All values below are estimates from a machine-learned model of what the named method would give, not calculations or measurements. Some random noise has been added.

Going by ML-estimated r²SCAN, the work of separation for Au (111) on RuO2 (100) with 12.4 B atoms per square nanometre trapped beneath the film (remark: not checked against measurements) should be 0.36 J m-2.
Density functional theory with ML-estimated r²SCAN puts the relaxed interfacial work of separation for a film of TiAl (101) on ZrO2-terminated BaZrO3 (001) with 8.0 atoms/nm² of B at the interface (remark: not checked against measurements) at 1.20 J m-2.
The film-substrate work of separation (including relaxation, with the impurity remaining on the surface where it is more stable) that ML-estimated r2SCAN+rVV10 assigns to a layer of CuPd (110) on a substrate of La2SiO5 (-101) with 1.1e15 O atoms per square centimetre sandwiched between them (remark: this method failed a lab check: a work of adhesion's change between two substrates) is about 1.1 J m-2.
The table lists the ML-estimated HSE binding energy (positive if they attract) (between neutral defects) for the Ti–Ni complex (Ti<sub>i</sub>–Ni<sub>Ge</sub>) in germanium as 2.0 eV.
In the ML-estimated HSE description of Au on Ge's site next to F on Ge's site in zinc-blende SiGe (F-43m, an ordered alloy), the binding energy Eb (neutral pair from neutral constituents, isolated defects minus complex) is about 1.3 eV.
Next is the C–Ni complex (C_i–Ni_Ge) in diamond-cubic germanium, where ML-estimated HSE puts the binding energy of the complex (neutral defects, energy cost of separating the pair) at about 1.7 eV.
For a single Al interstitial at the interface that Si (001) forms with W (remark: an idealized interface), the ML-estimated r²SCAN dopant segregation energy (positive if the dopant prefers the semiconductor interior to every interface site) is -2.4 eV.
